Output of a DFT surrogate for possibly hypothetical materials (not simulated directly).

[an ML model of a dielectric-dependent hybrid+SOC] PbTi0.5Ge0.5O3/Ba0.5Pb0.5TiO3 on Sr0.5Pb0.5HfO3(001) (remark: this method failed a lab check): conduction band offset ΔE_c (positive if lower in PbTi₀.₅Ge₀.₅O₃) = -0.49 eV
[an ML model of a dielectric-dependent hybrid+SOC] SrTiO3/Sr0.5Pb0.5SnO3 on SrTiO3(001) (remark: this method failed a lab check): conduction band offset ΔE_c (positive if lower in SrTiO₃) = 0.31 eV
[an ML model of a dielectric-dependent hybrid+SOC] interface of KₓNa₁₋ₓSbO₃ (x = 0.5) with LaScO₃, coherently strained to (001)-oriented CaZr₀.₅Hf₀.₅O₃ (remark: this method failed a lab check): conduction band offset ΔE_c (positive if lower in K₀.₅Na₀.₅SbO₃) = 3.95 eV
[an ML model of a dielectric-dependent hybrid+SOC] Ba0.5Pb0.5Hf0.75Sn0.25O3/SrHfO3 on Ba0.5Pb0.5Hf0.75Zr0.25O3(001) (remark: this method failed a lab check): conduction band offset ΔE_c (positive if lower in Ba₀.₅Pb₀.₅Hf₀.₇₅Sn₀.₂₅O₃) = 1.17 eV
[an ML model of a dielectric-dependent hybrid+SOC] interface of Sr₀.₅Pb₀.₅Hf₀.₇₅Sn₀.₂₅O₃ with BaₓPb₁₋ₓZrO₃ (x = 0.5), coherently strained to (001)-oriented SrTiO₃ (remark: this method failed a lab check): conduction band offset ΔE_c (positive if lower in Sr₀.₅Pb₀.₅Hf₀.₇₅Sn₀.₂₅O₃) = -0.21 eV
[an ML model of a dielectric-dependent hybrid+SOC] interface of SrSnₓTi₁₋ₓO₃ (x = 0.75) with BiScₓIn₁₋ₓO₃ (x = 0.25), coherently strained to (001)-oriented BaHf₀.₅Ge₀.₅O₃ (remark: this method failed a lab check): conduction band offset ΔE_c (positive if lower in SrSn₀.₇₅Ti₀.₂₅O₃) = -0.23 eV
[an ML model of a dielectric-dependent hybrid+SOC] interface of NaTaₓSb₁₋ₓO₃ (x = 0.25) with KTaₓNb₁₋ₓO₃ (x = 0.5), coherently strained to (001)-oriented Sr₀.₅Ca₀.₅SnO₃ (remark: this method failed a lab check): conduction band offset ΔE_c (positive if lower in NaTa₀.₂₅Sb₀.₇₅O₃) = -0.07 eV
[an ML model of a dielectric-dependent hybrid+SOC] interface of BaₓSr₁₋ₓHfO₃ (x = 0.5) with CaHfO₃, coherently strained to (001)-oriented LaInO₃ (remark: this method failed a lab check): conduction band offset ΔE_c (positive if lower in Ba₀.₅Sr₀.₅HfO₃) = 0.57 eV
[an ML model of a dielectric-dependent hybrid+SOC] interface of CaSnO₃ with SrSnO₃, coherently strained to (001)-oriented SrTiO₃ (remark: this method failed a lab check): conduction band offset ΔE_c (positive if lower in CaSnO₃) = -0.43 eV
[an ML model of a dielectric-dependent hybrid+SOC] interface of β-Al₁.₂₅In₀.₂₅Ga₀.₅O₃ with β-(AlₓGa₁₋ₓ)₂O₃ (x = 0.25), coherently strained to (001)-oriented β-Al₀.₇₅Ga₁.₂₅O₃ (remark: this method failed a lab check): conduction band offset ΔE_c (positive if lower in β-Al₁.₂₅In₀.₂₅Ga₀.₅O₃) = -0.24 eV
[an ML model of a dielectric-dependent hybrid+SOC] K0.5Ag0.5SbO3/KTaO3 on BaTiO3(001) (remark: this method failed a lab check): conduction band offset ΔE_c (positive if lower in K₀.₅Ag₀.₅SbO₃) = 2.09 eV
[an ML model of a dielectric-dependent hybrid+SOC] interface of β-Al₁.₂₅In₀.₂₅Ga₀.₅O₃ with β-Al₁.₂₅In₀.₅Ga₀.₂₅O₃, coherently strained to (010)-oriented β-In₀.₂₅Ga₁.₇₅O₃ (remark: this method failed a lab check): conduction band offset ΔE_c (positive if lower in β-Al₁.₂₅In₀.₂₅Ga₀.₅O₃) = -0.28 eV
[an ML model of a dielectric-dependent hybrid+SOC] interface of Ba₀.₅Ca₀.₅Hf₀.₂₅Sn₀.₇₅O₃ with LaGaO₃, coherently strained to (001)-oriented Ca₀.₅Pb₀.₅Zr₀.₅Hf₀.₅O₃ (remark: this method failed a lab check): conduction band offset ΔE_c (positive if lower in Ba₀.₅Ca₀.₅Hf₀.₂₅Sn₀.₇₅O₃) = 0.96 eV
[an ML model of a dielectric-dependent hybrid+SOC] Ba0.5Sr0.5Sn0.5Ge0.5O3/K0.5Ag0.5TaO3 on KTaO3(001) (remark: this method failed a lab check): conduction band offset ΔE_c (positive if lower in Ba₀.₅Sr₀.₅Sn₀.₅Ge₀.₅O₃) = 1.19 eV
[an ML model of a dielectric-dependent hybrid+SOC] interface of β-Ga₂O₃ with β-(AlₓSc₁₋ₓ)₂O₃ (x = 0.75), coherently strained to (010)-oriented β-Al₀.₂₅In₀.₂₅Ga₁.₅O₃ (remark: this method failed a lab check): conduction band offset ΔE_c (positive if lower in β-Ga₂O₃) = 1.83 eV
[an ML model of a dielectric-dependent hybrid+SOC] interface of BaₓPb₁₋ₓTiO₃ (x = 0.5) with BaSnO₃, coherently strained to (001)-oriented GdScO₃ (remark: this method failed a lab check): conduction band offset ΔE_c (positive if lower in Ba₀.₅Pb₀.₅TiO₃) = -0.35 eV
[an ML model of a dielectric-dependent hybrid+SOC] β-Al1.5In0.5O3/β-Al1.25Ga0.75O3 on β-Ga2O3(010) (remark: this method failed a lab check): conduction band offset ΔE_c (positive if lower in β-Al₁.₅In₀.₅O₃) = 0.49 eV
[an ML model of a dielectric-dependent hybrid+SOC] interface of NaSbO₃ with LaGaO₃, coherently strained to (001)-oriented LaSc₀.₂₅In₀.₇₅O₃ (remark: this method failed a lab check): conduction band offset ΔE_c (positive if lower in NaSbO₃) = 3.08 eV
[an ML model of a dielectric-dependent hybrid+SOC] interface of CaZrₓSn₁₋ₓO₃ (x = 0.75) with SrSnₓTi₁₋ₓO₃ (x = 0.25), coherently strained to (001)-oriented SrTiO₃ (remark: this method failed a lab check): conduction band offset ΔE_c (positive if lower in CaZr₀.₇₅Sn₀.₂₅O₃) = -2.30 eV
[an ML model of a dielectric-dependent hybrid+SOC] interface of BaₓPb₁₋ₓTiO₃ (x = 0.5) with PbZrO₃, coherently strained to (001)-oriented KTa₀.₂₅Nb₀.₇₅O₃ (remark: this method failed a lab check): conduction band offset ΔE_c (positive if lower in Ba₀.₅Pb₀.₅TiO₃) = 0.59 eV
[an ML model of a dielectric-dependent hybrid+SOC] β-AlGaO3/β-Al0.25In0.5Ga1.25O3 on β-Ga2O3(−201) (remark: this method failed a lab check): conduction band offset ΔE_c (positive if lower in β-AlGaO₃) = -0.89 eV
[an ML model of a dielectric-dependent hybrid+SOC] interface of β-(AlₓY₁₋ₓ)₂O₃ (x = 0.75) with β-(AlₓGa₁₋ₓ)₂O₃ (x = 0.125), coherently strained to (2̄01)-oriented β-Al₀.₅In₀.₂₅Ga₁.₂₅O₃ (remark: this method failed a lab check): conduction band offset ΔE_c (positive if lower in β-Al₁.₅Y₀.₅O₃) = -1.63 eV
[an ML model of a dielectric-dependent hybrid+SOC] PbTiO3/La0.5Y0.5Ga0.25Sc0.75O3 on Sr0.5Pb0.5HfO3(001) (remark: this method failed a lab check): conduction band offset ΔE_c (positive if lower in PbTiO₃) = 2.85 eV
[an ML model of a dielectric-dependent hybrid+SOC] β-In0.25Ga1.75O3/β-Al0.5In0.5GaO3 on β-Al0.75Ga1.25O3(001) (remark: this method failed a lab check): conduction band offset ΔE_c (positive if lower in β-In₀.₂₅Ga₁.₇₅O₃) = 0.10 eV